Estimated by a model fitted to DFT

Crystal, Case, Method, Remark, Result
GaN, (Ba(Ga)–In(Ga)) defect complex, ML-HSE06, shallow levels aren't counted, trap level E_t − E_v (0/−) 1.06 eV
monoclinic HfO2, (H(i)–Na(i)) defect complex, ML-predicted HSE06, shallow levels aren't counted, trap level E_t − E_v (2+/0) 3.74 eV